# Predictions of a model fitted to DFT for real and hypothetical materials (not simulated directly)

formula	symmetry	method	remark	result
AlxGa1−xAs (x = 0.25)/Si1−xSnx (x = 0.09375), (110) orientation, at the in-plane lattice constant of GaAs	-	ML-HSE06 with spin–orbit coupling	this method failed a lab check	conduction band offset (Si0.90625Sn0.09375 relative to Al0.25Ga0.75As) -0.5 eV
GaAs1−xPx (x = 0.125)/AlP, (110) orientation, at the in-plane lattice constant of Ge	-	ML-HSE06 with spin–orbit coupling	this method failed a lab check	conduction band offset (AlP relative to GaAs0.875P0.125) -0.2 eV
YAgAs2O7	No. 14	ML-r2SCAN+U	-	formation enthalpy -1.9 eV atom⁻¹
InAs(001)/Pt2Ga3 interface	-	ML-r2SCAN with HSE06 band edges	this method failed a lab check	electron injection barrier -0.3 eV